Values estimated by a neural network for real and hypothetical materials (not calculations):

Calculations on CaPdAl (space group C2/m) with ML-HSE06 yield a predicted bandgap of 0.00 eV. Calculations on the (211) KSn2Cl5 surface (space group I4/mcm) with ML-r2SCAN+rVV10 yield an E_surf of 0.24 J/m². With ML-r2SCAN+rVV10 with HSE06 band edges, we obtain for cubic MgO(100) contacted by orthorhombic PdSi(011) (remark: this method failed a lab check) an n-type barrier height of 2.96 eV. Calculations on Ti3In2Bi (space group P4/mmm) with ML-r2SCAN yield a shear modulus of elasticity of 52 GPa. With ML-r2SCAN+rVV10, we obtain for the (110) Sr3OBr4 surface (space group I4/mmm) a valence band maximum below the vacuum level of 6.23 eV. Calculations on KMg6In2GaCu2Te12 (space group P21/m) with ML-r2SCAN+rVV10 yield an effective mass of a hole (m*h) of 0.96 m₀. Calculations on the (21-32) Ta2N3 surface (space group P63/mcm) with ML-r2SCAN yield a work function of 4.24 eV. With ML-r2SCAN, we obtain for Cr3Sb2As4 (space group P-3m1) a bulk modulus B of 71 GPa. Calculations on Ti vacancy diffusion in Ti2Sb2O7 (space group Imma) (ion charge: 2, path: the easiest) with ML-r2SCAN on a learned potential's paths yield a migration barrier of 2.07 eV. With ML-r2SCAN+rVV10 with HSE06 band edges, we obtain for Ag(001) on LiAlO2(100) (γ-LiAlO2 structure) an n-type barrier height of 2.30 eV. With ML-DD-RSH-CAM, we obtain for the point defect Mg_S in Ac2MgTiS6 (space group C2/m) (remark: further charges may be stable) a (0/-) thermodynamic transition level above the valence band edge of 2.04 eV. Calculations on Sc10SiAs2S6 (space group I-42m) with ML-r2SCAN yield a ħω_p of 3.35 eV. Calculations on In0.1875Al0.8125N/ZnO on GaN(0001) with ML-HSE06+SOC (remark: this method failed a lab check) yield a conduction band offset (ZnO relative to In0.1875Al0.8125N) of -0.71 eV. With ML-r2SCAN with HSE06 band edges, we obtain for the point defect Al_Zn in ordered Cd0.2Zn0.8Se0.8S0.2 (space group Imm2) (remark: further charges may be stable) a (+/0) thermodynamic transition level above the valence band edge of 2.26 eV. With ML-HSE06, we obtain for gallium tantalate (space group I41md) a high-frequency dielectric constant of 4.38. With ML-r2SCAN+rVV10, we obtain for amorphous W43Hf38Mg19 oxide (remark: a learned potential made the glass) a Young's modulus of 72 GPa. Calculations on the TiSi2/InAs(110) interface with ML-r2SCAN yield an interfacial energy of 1.12 J/m². Calculations on SbAlP2 (space group Pmn21) with ML-HSE06 yield a predicted bandgap of 0.31 eV. Calculations on BaHfBi2 (space group R-3m) with ML-r2SCAN+rVV10 yield a shear modulus of elasticity of 28.2 GPa. Calculations on ErAgS2 (space group P41212) with ML-r2SCAN yield a formation enthalpy of -1.55 eV/atom. Calculations on CaNi3O4 (space group R-3m) with ML-r2SCAN+rVV10 yield a predicted bandgap of 2.28 eV. With ML-r2SCAN+rVV10, we obtain for amorphous zirconium aluminum lanthanum oxide (Al/(Zr+Al+La) = 0.32, La/(Zr+Al+La) = 0.31) (remark: a learned potential made the glass) a formation energy of -3.59 eV/atom. Calculations on the point defect V_As in ordered ZnGe0.5Si0.5As2 (space group I-4) with ML-DD-RSH-CAM (remark: further charges may be stable) yield a (+/0) thermodynamic transition level above the valence band edge of 0.46 eV. Calculations on bilayer PdI2O6 with ML-r2SCAN+rVV10 (remark: this method failed a lab check) yield a work of adhesion (Wad) of 0.803 J/m².